1. Ga4MoSn2 [P21/c, monoclinic]: ML-r²SCAN, quasi-harmonic to first order mean linear thermal expansion coefficient at 300 K from r2SCAN 13.5 10⁻⁶/K
2. Sn2PtCuAl4Ge2 [I4/mmm, tetragonal]: ML-r²SCAN, quasi-harmonic to first order mean linear thermal expansion coefficient at 300 K from r2SCAN 12.4 10⁻⁶/K
3. Ti2Ag [Fd-3m]: ML-r2SCAN orientation-averaged linear expansion coefficient α(300 K) 9.8 10⁻⁶/K
4. Mn3Ir [Pm-3n, cubic]: ML-r²SCAN, quasi-harmonic to first order mean linear thermal expansion coefficient at 300 K from r2SCAN 11.2 10⁻⁶/K
5. Ta3SiTe6 [Pnma]: ML-r²SCAN+rVV10 orientation-averaged linear expansion coefficient α(300 K) 10.9 10⁻⁶/K
6. Na6MgZr3Si2O8(PO4)4 [P1]: ML-r2SCAN orientation-averaged linear expansion coefficient α(300 K) 9.6 10⁻⁶/K
7. PdSi4O9N2 [P-1, triclinic]: ML-r²SCAN, quasi-harmonic to first order mean linear thermal expansion coefficient at 300 K from r2SCAN 8.3 10⁻⁶/K
8. Hf6Zr2C [P-3m1]: ML-r2SCAN orientation-averaged linear expansion coefficient α(300 K) 6.7 10⁻⁶/K
9. Ti4OF3 [Pm-3m]: ML-r2SCAN orientation-averaged linear expansion coefficient α(300 K) 11.3 10⁻⁶/K
10. Mn2Ni3O8 [C2/m, monoclinic]: ML-r²SCAN, quasi-harmonic to first order mean linear thermal expansion coefficient at 300 K from r2SCAN 6.1 10⁻⁶/K
11. La6Pt2N [P21/c]: ML-r²SCAN, quasi-harmonic to first order mean linear thermal expansion coefficient at 300 K from r2SCAN 10.3 10⁻⁶/K
12. Cd3SeTe2 [P3m1, trigonal]: ML-r²SCAN+rVV10, quasi-harmonic to first order mean linear thermal expansion coefficient at 300 K from r2SCAN 4.0 10⁻⁶/K
13. TaMnNb4Ru3Pt3 [P1]: ML-r²SCAN, quasi-harmonic to first order mean linear thermal expansion coefficient at 300 K from r2SCAN 7.4 10⁻⁶/K
14. Nb2NiRh2 [C2/m]: ML-r2SCAN orientation-averaged linear expansion coefficient α(300 K) 8.2 10⁻⁶/K
15. AlGaSb2 [I-42d, tetragonal]: ML-r²SCAN+rVV10 orientation-averaged linear expansion coefficient α(300 K) 5.4 10⁻⁶/K
16. CaB2N16 [Cm, monoclinic]: ML-r²SCAN, quasi-harmonic to first order mean linear thermal expansion coefficient at 300 K from r2SCAN 29.0 10⁻⁶/K
17. NiCd [Fd-3m, cubic]: ML-r²SCAN, quasi-harmonic to first order mean linear thermal expansion coefficient at 300 K from r2SCAN 15.8 10⁻⁶/K
18. Pb2Lu2O7 [Fd-3m]: ML-r²SCAN, quasi-harmonic to first order mean linear thermal expansion coefficient at 300 K from r2SCAN 9.9 10⁻⁶/K
19. Ba2RuO6 [P-3m1, trigonal]: ML-r²SCAN, quasi-harmonic to first order mean linear thermal expansion coefficient at 300 K from r2SCAN 17.9 10⁻⁶/K
20. Sc2FePd [P4/mmm, tetragonal]: ML-r²SCAN, quasi-harmonic to first order mean linear thermal expansion coefficient at 300 K from r2SCAN 12.2 10⁻⁶/K
21. YAlTeO6 [P312, trigonal]: ML-r²SCAN, quasi-harmonic to first order mean linear thermal expansion coefficient at 300 K from r2SCAN 4.5 10⁻⁶/K
22. FeBi4Ru3 [Im-3m]: ML-r²SCAN, quasi-harmonic to first order mean linear thermal expansion coefficient at 300 K from r2SCAN 12.8 10⁻⁶/K
23. Pd8CuAl2 [C2/m, monoclinic]: ML-r2SCAN orientation-averaged linear expansion coefficient α(300 K) 12.3 10⁻⁶/K
24. MnSe (manganese monoselenide) [P4/nmm, tetragonal]: ML-r²SCAN+rVV10 orientation-averaged linear expansion coefficient α(300 K) 11.9 10⁻⁶/K